Surrogate-model predictions

crystal; functional; remark; ideal work of separation [J m-2]
P6/mmm YSi2(11-20) on P-31m PbSb2O6(10-11); estimated r²SCAN+rVV10; this method failed a lab check: work of separation; 1.78
tetragonal Pt2Si(112)/cubic SrTl(110) junction; estimated r²SCAN+rVV10; -; 2.72
D03 LaMg3(111)/cubic CdTe(111)A junction; estimated r²SCAN+rVV10; this method failed a lab check: work of separation; 1.58
hexagonal AlB2(0001)/hexagonal Na3As(10-10) junction; estimated r²SCAN+rVV10; this method failed a lab check: work of separation; 0.8